Estimates for ideal, clean interfaces

ML-estimated r2SCAN+rVV10 run on Pt2Si3(0001) [P6_3/mmc]/PdGa(110) [P2_13] finished: W_sep = 2.45 J/m2
ML-estimated r2SCAN+rVV10 run on Tm(10-11) [P6_3/mmc]/Pt(100) [Fm-3m] finished: W_sep = 5.66 J/m2
ML-estimated r2SCAN+rVV10 run on Sc(0001) coating on PbO(001) (litharge structure) (remark: this method failed a lab check: a work of adhesion's change between two substrates) finished: W_sep = 0.85 J/m2
ML-estimated r2SCAN+rVV10 run on F-43m CdS(110) on I-42d MgGeAs2(001) finished: W_sep = 1.05 J/m2